Machine-learning estimates, not calculations

Crystal & Symmetry & System & Functional & Binding energy (positive if they attract) (between neutral defects) [eV] \\
\hline
wurtzite ZnO & P63mc & As on Zn's site next to Cd on Zn's site & ML-predicted HSE & 0.21 \\
diamond-cubic Ge & - & Li–W defect pair (Li_i–W_Ge) & surrogate HSE & 0.29 \\